Estimated by a model fitted to DFT

[ML-predicted r2SCAN meta-GGA] Si in Fd-3m, Sr migration by the vacancy mechanism, diamond-cubic, on Si's site, paired with a vacancy of Si, charge +2: migration barrier = 2.35 eV
[ML-predicted HSE06 hybrid DFT] ordered Hf0.5Zr0.5O2 in Pc, Ca–Y complex (Ca_Zr–Y_Zr), compositionally ordered alloy: binding energy E_b (neutral defects, positive = bound) = 0.6 eV